# Properties predicted by machine learning for real and hypothetical materials (not first-principles results)

Calculations on triclinic C7H6AgF3P2O2 (P-1, #2) with ML-r2SCAN+rVV10 yield a stiffness matrix element C44 of 6.3 GPa.

With ML-r2SCAN, we obtain for hexagonal Ge2NNi2Sr2 (P-6m2, #187) a stiffness matrix element C44 of 34.5 GPa.

Calculations on orthorhombic Au6CaSn6 (Immm, #71) with ML-r2SCAN yield a stiffness matrix element C44 of 11.3 GPa.

With ML-r2SCAN+U, we obtain for orthorhombic Au2O3 (Pnma, #62) a stiffness matrix element C44 of 31.9 GPa.

With ML-r2SCAN, we obtain for monoclinic AuCu3Mg (P2_1/m, #11) a stiffness matrix element C44 of 50.2 GPa.

With ML-r2SCAN, we obtain for tetragonal Pt2TiV (P4/mmm, #123) a stiffness matrix element C44 of 141.5 GPa.

With ML-r2SCAN, we obtain for monoclinic CuY2Zn2 (C2/m, #12) a stiffness matrix element C44 of 35.1 GPa.

Calculations on monoclinic CaCuS3Y (P2_1/m, #11) with ML-r2SCAN+rVV10 yield a stiffness matrix element C44 of 29.0 GPa.

With ML-r2SCAN+U and HSE06, we obtain for tetragonal CrO4ScSr (I4mm, #107) a stiffness matrix element C44 of 82.6 GPa.

Calculations on orthorhombic Al4Pd3Sn2 (Cmmm, #65) with ML-r2SCAN yield a stiffness matrix element C44 of 37.6 GPa.

Calculations on monoclinic B48Mn3Si8 (Pm, #6) with ML-r2SCAN yield a stiffness matrix element C44 of 150.8 GPa.

With ML-r2SCAN, we obtain for trigonal As2Si2Zn (P-3m1, #164) a stiffness matrix element C44 of 21.4 GPa.

Calculations on monoclinic AlLiO4Si (Pc, #7) with ML-r2SCAN yield a stiffness matrix element C44 of 47.4 GPa.

With ML-r2SCAN, we obtain for rhombohedral Co12Ga3Ge2Se6Si (R-3m, #166) a stiffness matrix element C44 of 43.1 GPa.

With ML-r2SCAN+rVV10, we obtain for monoclinic GeIn2Li2Se6 (Cc, #9) a stiffness matrix element C44 of 14.9 GPa.

With ML-r2SCAN, we obtain for tetragonal CoGeSn (I4/mmm, #139) a stiffness matrix element C44 of 43.6 GPa.

With ML-r2SCAN+U, we obtain for cubic Ba2FeHfO6 (Fm-3m, #225) a stiffness matrix element C44 of 90.6 GPa.

With ML-r2SCAN+U, we obtain for triclinic F3Mn4O5 (P1, #1) a stiffness matrix element C44 of 69.2 GPa.

Calculations on YMg2Ga4 (C2/c) with ML-r2SCAN yield a stiffness matrix element C44 of 40.6 GPa.

Calculations on tetragonal Al12Au2NiSn6Ta3 (P4_2/m, #84) with ML-r2SCAN yield a stiffness matrix element C44 of 50.6 GPa.

Calculations on monoclinic AlPd5 (C2/m, #12) with ML-r2SCAN yield a stiffness matrix element C44 of 71.4 GPa.

Calculations on orthorhombic PdSi3Y3 (Cmcm, #63) with ML-r2SCAN yield a stiffness matrix element C44 of 63.8 GPa.

Calculations on orthorhombic Al5Pd2Sr (Immm, #71) with ML-r2SCAN yield a stiffness matrix element C44 of 43.3 GPa.

Calculations on monoclinic S3SbSm (P2_1/c, #14) with ML-r2SCAN+rVV10 and r2SCAN yield a stiffness matrix element C44 of 24.4 GPa.

With ML-r2SCAN, we obtain for triclinic Gd3O12Y5 (P1, #1) a stiffness matrix element C44 of 67.4 GPa.

With ML-r2SCAN, we obtain for TaNbSi4 (P6222) a stiffness matrix element C44 of 141.9 GPa.

With ML-r2SCAN, we obtain for monoclinic AlGa5Ti6 (C2/m, #12) a stiffness matrix element C44 of 113.9 GPa.

Calculations on monoclinic RuSi6 (C2/m, #12) with ML-r2SCAN yield a stiffness matrix element C44 of 96.7 GPa.

Calculations on tetragonal Au8C2Mn (P-4n2, #118) with ML-r2SCAN and HSE06 yield a stiffness matrix element C44 of 29.3 GPa.

Calculations on CrNb3(AsO4)6 (R3) with ML-r2SCAN+U yield a stiffness matrix element C44 of 46.6 GPa.

Calculations on tetragonal AlCr2Pd9 (P4/mmm, #123) with ML-r2SCAN yield a stiffness matrix element C44 of 86.8 GPa.

Calculations on triclinic CdHNa2S4Sb (P-1, #2) with ML-r2SCAN+rVV10 yield a stiffness matrix element C44 of 10.9 GPa.